Machine-learning estimates.

ML-DFT-r2SCAN gives monoclinic NbNdBa$_2$O$_6$ (C2/m) (remark: without LO-TO splitting) a top optical phonon of 788 cm-1. ML-DFT-r2SCAN gives tetragonal MgLa$_3$N$_3$ (P4/mmm) an estimated band gap of 0.00 eV. ML-DFT-r2SCAN gives the (001) facet of orthorhombic Sn$_4$PtIrBa$_2$ (Amm2) a work function of 2.79 eV. ML-r²SCAN+rVV10 with HSE06 band edges predicts that NaRhO$_2$(0001) [R$\bar{3}$m] grown on CaSO$_4$(100) [Cmcm] has a valence offset (film less substrate) of 5.58 eV. ML-DFT-r2SCAN gives the Er$_5$Si$_3$/CdSe(10$\bar{1}$0) interface an interface energy of -1.42 J/m². ML-r²SCAN+rVV10 gives monoclinic C$_{14}$H$_{17}$NO$_2$ (P2$_1$/c) an energy of formation of -0.17 eV/atom. ML-DFT-r2SCAN gives the (110) facet of CsCl-type FeV a surface energy of 2.43 J/m2. ML-DFT-HSE06 gives trigonal ZnLiF$_3$ (P$\bar{3}$1m) an estimated band gap of 7.21 eV. ML-DFT-r2SCAN gives rhombohedral Rh$_6$I$_3$Br$_4$Cl$_3$ (R3) a mean electron mass of 2.30 m_e. ML-r²SCAN+rVV10 predicts that the YPO$_4$(100) (zircon type)–Pt$_3$Sn(111) interface (remark: this method failed a lab check) has a work of separation of 0.74 J/m². ML-r²SCAN+rVV10 predicts that La2Sc4Te9 (P-4) has a hole mass of 0.45 m_e. ML-r²SCAN+rVV10 with HSE06 band edges predicts that a PdCoO$_2$(01$\bar{1}$5) [R$\bar{3}$m]/MgO(100) [Fm$\bar{3}$m] stack (remark: this method failed a lab check) has an electron barrier of 3.82 eV. ML-DFT-r2SCAN gives monoclinic Pd$_5$Fe$_2$ (C2/m) a plasma frequency of 4.82 eV. ML-DFT-r2SCAN predicts that the (11$\bar{1}$) facet of monoclinic Cr$_3$TiEuAs$_5$ (Cm) has a surface energy of 0.94 J/m2. ML-RPBE predicts that the (0001) facet of trigonal La$_2$Pd (P$\bar{3}$m1) has an adsorption energy of OOH by RPBE of 1.57 eV. ML-DFT-HSE06 gives triclinic Bi$_3$YO$_6$ (P$\bar{1}$) an electronic permittivity of 4.77. an ML model of a dielectric-dependent hybrid + SOC predicts that PbSn$_{0.5}$Ti$_{0.5}$O$_3$/LaAl$_{0.5}$Lu$_{0.5}$O$_3$, strained to SrZr$_{0.25}$Sn$_{0.75}$O$_3$ (001) (remark: this method failed a lab check) has a hole barrier from the first layer into the second of 0.53 eV. ML-DFT-r2SCAN predicts that the (10-11) surface of GeP (P63/mcm) has a surface energy of 0.57 J/m2. ML-r²SCAN+rVV10 predicts that amorphous zirconium lanthanum oxynitride (Zr$_{0.66}$La$_{0.34}$O$_{0.84}$N$_{0.66}$) (remark: a learned potential made the glass) has a density of 5.75 g/cm³. ML-r²SCAN+rVV10 predicts that the (10$\bar{1}$7) facet of rhombohedral WSi$_4$ (R$\bar{3}$m) has a work function of 4.76 eV. ML-r²SCANh predicts that hexagonal Ni$_4$Lu$_6$Sr$_2$O$_{15}$ (P6$_3$22) has a static permittivity of 17.2. ML-r²SCAN+rVV10 gives tetragonal In$_5$LiSe$_8$ (P$\bar{4}$2m) a hole mass of 1.26 m_e. ML-HSE06+D3 predicts that ErSnSe3 (R-3) (remark: 4f levels left out) has an estimated band gap of 0.98 eV. ML-r²SCAN+rVV10 gives rhombohedral HgRaS$_2$ (R$\bar{3}$m) a hole mass of 1.41 m_e. ML-r²SCAN+rVV10 with HSE06 band edges predicts that Pnma CaZrO3(100) on R-3m RbLaO2(10-14) has a valence offset (film less substrate) of -0.98 eV. ML-DFT-HSE06 gives amorphous La$_{0.58}$Si$_{0.36}$Ti$_{0.06}$O$_{1.71}$ (remark: a learned potential made the glass) an estimated gap with tail states of 5.23 eV. ML-r²SCAN+U predicts that monoclinic AgMn$_4$O$_9$P$_2$F (P2$_1$/c) has a shear modulus of 33.9 GPa. ML-r²SCAN+rVV10 with HSE06 band edges gives PdSe(001) [P4$_2$/mbc] grown on Sr$_2$TiO$_4$(001) [I4/mmm] a valence offset (film less substrate) of 1.30 eV. ML-r²SCAN+rVV10 gives orthorhombic TeS (Fddd) a hole mass of 0.58 m_e. ML-DFT-r2SCAN predicts that monoclinic ZnMg$_5$Si$_2$Te$_2$O$_{16}$ (C2/c) has a static permittivity of 9.1. ML-DFT-r2SCAN gives Ti in Ni at 400 K a free energy of segregation to grain boundaries of -0.44 eV. ML-r²SCAN+rVV10 with HSE06 band edges gives a ZrTe$_5$(021) [Cmcm]/LaAlO$_3$(110) [Pm$\bar{3}$m] stack (remark: this method failed a lab check) an electron barrier of 1.71 eV.